Properties predicted by machine learning (not simulated directly)

compound & symmetry & system & theory & remark & ionization energy [eV] \\
\hline
Al$_2$Mo$_4$O$_9$(10-10) surface & #165 & - & ML-r2SCAN+U+rVV10 & - & 5.00 \\
Ga$_4$Si$_4$C$_7$(0001) surface & #164 & - & ML-r2SCAN & - & 3.74 \\
lithium sulfide(11-22) surface & #194 & - & ML-r2SCAN+rVV10 & - & 4.67 \\
Nb$_2$Sn$_2$O$_7$(100) surface & #12 & - & ML-r2SCAN & - & 5.30 \\
BaV$_3$O$_8$(11-20) surface & #146 & - & ML-r2SCAN & - & 5.84 \\
Li$_3$WN$_3$(100) surface & #36 & - & ML-r2SCAN & - & 4.44 \\
SbB2O3(CO3) & P63/mmc & (10-12) surface & ML-r2SCAN+rVV10 & - & 6.33 \\
Zn2Pb3O8 & P4332 & (110) surface & ML-r2SCAN+U & - & 7.20 \\
pyrite-type osmium diselenide(100) surface & - & - & ML-r2SCAN & - & 5.02 \\
BeAl$_2$GeN$_4$(102) surface & #121 & - & ML-r2SCAN & - & 5.50 \\
Rb$_3$TlCr$_2$O$_8$(10-10) surface & #164 & - & ML-r2SCAN & - & 5.25 \\
ZnCu$_2$Ge$_5$Te$_2$S$_6$O$_2$(011) surface & #1 & - & ML-r2SCAN & - & 5.49 \\
zinc metagermanate(100) surface & #11 & - & ML-r2SCAN+U+rVV10 & - & 7.42 \\
Bi$_2$Se$_2$S(310) surface & #62 & - & ML-r2SCAN+rVV10 & - & 5.49 \\
ZnSnO$_2$(111) surface & #61 & - & ML-r2SCAN & - & 5.22 \\
thulium oxide(20-21) surface & #164 & - & ML-r2SCAN+rVV10 & 4f levels left out & 5.98 \\
SrMg(CO$_3$)$_2$(0001) surface & #148 & - & ML-r2SCAN & - & 5.68 \\
ScSbO$_3$(010) surface & #63 & - & ML-r2SCAN & - & 5.31 \\
ZnTiTeO$_6$(001) surface & #18 & - & ML-r2SCAN+D4 & - & 7.87 \\
Sr$_3$PdAs$_2$(010) surface & #40 & - & ML-r2SCAN & - & 2.49 \\
HgMgTe2 & I-42d & (110) surface & ML-r2SCAN & - & 5.70 \\
Ag4CdO3 & P-1 & (1-10) surface & ML-r2SCAN+rVV10 & - & 5.35 \\
InAg(SeO4)2 & C2/m & (10-1) surface & ML-r2SCAN & - & 7.09 \\
lithium thioindate(110) surface & #122 & - & ML-r2SCAN+rVV10 & - & 6.48 \\